Calculated results with some random noise added

Q: What does approximate HSE give for Mg on Ga's site next to a vacancy of Ga in β-Ga2O3 in C2/m (remark: Mg_Ga–v_Ga(+2) can rearrange into a lower defect; the host may rearrange around Mg_Ga–v_Ga(+2); Mg_Ga–v_Ga can rearrange into a lower defect; v_Ga(+2) can rearrange into a lower defect; the host may rearrange around v_Ga(+2); v_Ga can rearrange into a lower defect)?
A: The complex binding energy (Fermi level at the host's own trapped hole's level, positive if bound) is 0.85 eV.

Task: estimate the approximate HSE result for a Li dopant on a Mg site next to a Sc dopant on a Mg site in rock-salt magnesia.
Answer: complex binding energy ((Li_Mg–Sc_Mg)^+1 formed from Li_Mg^0 + Sc_Mg^+1, positive if bound) 0.6 eV

Task: estimate the approximate HSE result for an Ag dopant on a Zn site next to an In dopant on a Zn site in B4 zinc(II) oxide.
Answer: complex binding energy ((Ag_Zn–In_Zn)^0 formed from Ag_Zn^-1 + In_Zn^+1, positive if bound) 0.77 eV

Task: estimate the approximate HSE result for a C dopant on an O site next to a C dopant on an O site in monoclinic ordered Hf0.5Zr0.5O2 in Pc (atomically ordered alloy) (remark: a level of C_O–C_O may be missing).
Answer: complex binding energy ((C_O–C_O)^0 formed from C_O^-2 + C_O^+2, positive if bound) 5.04 eV

Q: What does approximate HSE give for an Al dopant on a Zn site next to an interstitial F atom in monoclinic IGZO (InGaZnO4) in P2/m (atomically ordered alloy) (remark: F_i can rearrange into a lower defect)?
A: The complex binding energy (neutral defects, positive if bound) is 3 eV.

Task: estimate the approximate HSE result for P on Te's site next to a vacancy of Te in ZnTe in F-43m (remark: P_Te–v_Te can rearrange into a lower defect; v_Te can rearrange into a lower defect).
Answer: complex binding energy (neutral defects, positive if bound) 0.75 eV

Q: What does approximate HSE give for a vacancy of Hf next to interstitial H in HfO2 in Pca21 (remark: the host may rearrange around v_Hf–H_i(+1); the host may rearrange around v_Hf–H_i(0))?
A: The (0/+1) thermodynamic transition level above the valence band edge is 1.86 eV.

Task: estimate the approximate HSE result for a substitutional Se atom next to a substitutional Te atom in diamond cubic silicon in Fd-3m.
Answer: (+1/+2) thermodynamic transition level above the valence band edge 0.93 eV

Q: What does approximate HSE give for a Fe dopant on a Ga site next to an interstitial Be atom in hexagonal gallium(III) nitride?
A: The (0/+1) thermodynamic transition level above the valence band edge is 2.97 eV.

Task: estimate the approximate HSE result for Mg on Zr's site next to Si on Zr's site in monoclinic ZrO2 in P21/c (remark: the host may rearrange around Mg_Zr–Si_Zr(0)).
Answer: complex binding energy ((Mg_Zr–Si_Zr)^0 formed from Mg_Zr^0 + Si_Zr^0, positive if bound) 1.17 eV

Q: What does approximate HSE give for interstitial H next to interstitial H in wurtzite BeO in P63mc?
A: The complex binding energy (Fermi level in the middle of the gap, positive if bound) is 0.64 eV.

Q: What does approximate HSE give for Ga on As's site next to a vacancy of As in zinc-blende GaAs in F-43m (remark: Ga_As–v_As can rearrange into a lower defect; v_As can rearrange into a lower defect)?
A: The complex binding energy ((Ga_As–V_As)^-1 formed from Ga_As^-2 + V_As^+1, positive if bound) is 1.05 eV.

Task: estimate the approximate HSE result for a B dopant on an Al site next to a N interstitial in wurtzite aluminum nitride.
Answer: complex binding energy (neutral defects, positive if bound) 1.54 eV

Task: estimate the approximate HSE result for a N dopant on an O site next to an interstitial F atom in bixbyite indium sesquioxide in Ia-3 (remark: N_O–F_i can rearrange into a lower defect; F_i can rearrange into a lower defect).
Answer: complex binding energy ((N_O–F_i)^-2 formed from N_O^-1 + F_i^-1, positive if bound) -0.41 eV

Task: estimate the approximate HSE result for a Ga dopant on an Al site next to an Al-site vacancy in alpha-aluminium oxide (remark: Ga_Al–v_Al can rearrange into a lower defect; v_Al can rearrange into a lower defect).
Answer: complex binding energy ((Ga_Al–V_Al)^-3 formed from Ga_Al^0 + V_Al^-3, positive if bound) -0.05 eV

Task: estimate the approximate HSE result for a F dopant on a S site next to a W dopant on a Mo site in molybdenite (molybdenum(IV) sulfide) in P63/mmc.
Answer: (0/+1) thermodynamic transition level above the valence band edge 0.75 eV

Task: estimate the approximate HSE result for Si on N's site next to a vacancy of N in β-Si3N4 in P63/m.
Answer: (+2/+3) thermodynamic transition level above the valence band edge -0.08 eV

Task: estimate the approximate HSE result for a Na dopant on a Zn site next to a Na dopant on a Zn site in zinc-blende ZnS.
Answer: (-2/0) thermodynamic transition level above the valence band edge 1.25 eV

Q: What does approximate HSE give for an Al dopant on a Si site next to a B dopant on a Si site in zinc-blende silicon carbide?
A: The (-2/-1) thermodynamic transition level above the valence band edge is 1.02 eV.

Task: estimate the approximate HSE result for a C dopant on a B site next to an O dopant on a N site in cubic boron nitride.
Answer: complex binding energy ((C_B–O_N)^-1 formed from C_B^-1 + O_N^0, positive if bound) 2.7 eV